Task: estimate the ML-r²SCAN+rVV10 result for AgBiP₂S₆ (2L) (remark: this method failed a lab check).
Answer: work of separation 0.267 J/m²

Q: What does ML-HSE06 + spin-orbit coupling give for the In₀.₆₈₇₅Al₀.₂₅Ga₀.₀₆₂₅As₀.₅P₀.₅–InP heterointerface on a (001) InP substrate (remark: this method failed a lab check)?
A: The electron barrier from the first layer into the second is -0.11 eV.

Q: What does ML-HSE give for SnAs2O6 (P-1)?
A: The electronic permittivity is 3.51.

Q: What does ML-HSE give for C₂HN₃PbS (Pbca)?
A: The predicted band gap is 3.27 eV.

Task: estimate the ML-r²SCAN+rVV10 result for R-3c GaF3(10-14) on P41212 SiO2(100), fit 2 (remark: this method failed a lab check).
Answer: work of separation 2.67 J/m²

Task: estimate the ML-r²SCAN result for the (101̄4) surface of TiW₃C₄ (R3m).
Answer: work function 4.32 eV

Task: estimate the ML-r²SCAN+rVV10 with HSE06 band edges result for WN(101̄2)/GaP(110) (remark: this method failed a lab check).
Answer: electron barrier 1.19 eV

Task: estimate the ML-r²SCAN result for amorphous SiO2/HfO2 with an oxide layer of 75% Li and 25% Te (remark: a learned potential made the glass; this method failed a lab check; the HfO2 is largely crystalline).
Answer: threshold shift -0.940 V